# Values estimated by a neural network for real and hypothetical materials (not simulated directly)

When CaZn(SO4)2 (P-3) is calculated with ML-r2SCAN meta-GGA, the formation enthalpy is -1.93 eV per atom. We ran ML-HSE06+D3 on SnIn$_{2}$CdSb$_{4}$ (I$\bar{4}$2m, No. 121) and found that its formation enthalpy is -0.10 eV per atom. When Bi$_{2}$Mg$_{7}$Li$_{3}$K$_{3}$O$_{15}$ (P4$_{2}$/mnm, No. 136) is calculated with ML-r2SCAN meta-GGA, the formation enthalpy is -2.17 eV per atom. When BaSi$_{14}$La (P4/mmm, No. 123) is calculated with ML-r2SCAN meta-GGA, the formation enthalpy is -0.11 eV per atom.